GaTaPd2 (No. 225)
functional: ML-DFT-r2SCAN
enthalpy of formation: -0.32 eV atom⁻¹